Machine-learning estimates for known or invented materials (not simulated directly).

| compound | functional | energy per unit interface area [J m-2] |
|---|---|---|
| WSi2/InAlP2(001) interface | ML-r2SCAN | 1.89 |
| Re on CdTe(001) | ML-r2SCAN | 1.63 |
| NbIr3/CdTe(001) interface | ML-r2SCAN | 1.49 |
| ZrRu2/InGaAs2(110) interface | ML-r2SCAN | 0.40 |
| YAu/InAlP2(110) interface | ML-r2SCAN | -0.48 |
| NbNi3/InAlAs2(110) interface | ML-r2SCAN | 0.93 |
| K on Ge(001) | ML-r2SCAN | 0.04 |
| Tl on 4H-SiC(000-1) | ML-r2SCAN | 2.22 |